Estimates, from a fitted model

Columns: ML-estimated optical refractive index; ML-estimated heat of formation [eV per atom]; ML-estimated highest phonon frequency [cm⁻¹]; ML-estimated thermal conductivity [W/(m K)]
Rb3BiBr6: 1.83 -1.5 165 0.36
(NH4)2Cd2(MoO4)3: 1.82 -1.3 2368 1.3
Cs10YGa3F22: 1.46 -3.2 520 0.76
monoclinic Cs2S2WO10 (P21/c, no. 14): 1.66 -1.9 1300 1.4
Sr2MgP2H4O10: 1.64 -2.5 2483 1.6
Sr2C(NBr)2: 1.78 -1.6 1797 2.0
AgGa2NiF9: 1.48 -2.5 661 1.7
MnCrSe4: 3.95 -0.62 281 2.4